Output of a DFT surrogate.

formula  space group  theory  conduction-band effective mass [m₀]
ordered Ca0.75Sr0.25F2  I4/mmm, no. 139  ML-r²SCAN  0.62
Sn3PS4F3  R3, no. 146  ML-r²SCAN  1.62
Ca5O6  P21/c, no. 14  ML-r2SCAN+rVV10  1.20
CrIF6  P21  ML-r2SCAN+rVV10  5.2
ScAs3S6  P21/m, no. 11  ML-r2SCAN+rVV10  0.50
C14H10O5  C2/c, no. 15  ML-r2SCAN+rVV10  5.7
SrCuTeO6  P312, no. 149  ML-r²SCAN  6.2
C12H11CdS9O3  C2, no. 5  ML-r2SCAN+rVV10  7.3
SrPd2PtPb2W3O18  P-1  ML-r²SCAN  3.6
Ca2MgAl6Se6S6  R-3m  ML-r2SCAN+rVV10  0.41
Ba8Ca2V6O25  P3  ML-r²SCAN  15.5
K2Zn2PdO4  P42/m, no. 84  ML-r²SCAN  2.8
RbLaGeSe3  P21/m, no. 11  ML-r2SCAN+rVV10  0.48
CaTiN2  I-42d, no. 122  ML-r²SCAN  0.90
Pb3HfO8  P2  ML-r2SCAN+rVV10  0.270
CeUH2Br4  P-6m2, no. 187  ML-r2SCAN+rVV10  24.6
Nd2ZrSe5  Pnma, no. 62  ML-r²SCAN  0.75
Cs3YSb2SeO6  C2/m, no. 12  ML-r2SCAN+rVV10  0.74
CsK2AgBr3Cl  P21, no. 4  ML-r2SCAN+rVV10  0.44
YAuPbSe3  P21/m  ML-r2SCAN+rVV10  0.36
Tl3OCl  P63/mmc, no. 194  ML-r2SCAN+rVV10  0.29
CsSrYCl6  P312, no. 149  ML-r2SCAN+rVV10  4.1
LiFeCuSn4SbO16  P-1  ML-r²SCAN  8.5
C10H20N2O8  P2/m, no. 10  ML-r2SCAN+rVV10  7.3